Predictions of a model fitted to DFT for known or invented materials (not simulated directly).

SrCuIrO6 (space group C2)
functional: ML-r²SCAN
maximum piezoelectric energy-harvesting figure of merit (FOM): 2.02 GPa

Sn2Ni2TaSc (space group R3m, No. 160)
functional: ML-r²SCAN
maximum piezoelectric energy-harvesting figure of merit (FOM): 0.54 GPa

LaGa3B4O12 (space group R32, No. 155)
functional: ML-r²SCAN
maximum piezoelectric energy-harvesting figure of merit (FOM): 23.82 GPa

TiMgGeO5 (space group Cc, No. 9)
functional: ML-r²SCAN
maximum piezoelectric energy-harvesting figure of merit (FOM): 24.87 GPa

V3WO9 (space group Cc, No. 9)
functional: ML-r2SCAN+U and HSE06
maximum piezoelectric energy-harvesting figure of merit (FOM): 0.93 GPa

SnBeCu2Se4 (space group I-4, No. 82)
functional: ML-r²SCAN
maximum piezoelectric energy-harvesting figure of merit (FOM): 0.09 GPa

HgK2I4 (space group P-42m, No. 111)
functional: ML-r2SCAN+rVV10 and r2SCAN
maximum piezoelectric energy-harvesting figure of merit (FOM): 1.61 GPa

AgAlCl4 (space group P-42c)
functional: ML-r²SCAN
maximum piezoelectric energy-harvesting figure of merit (FOM): 0.73 GPa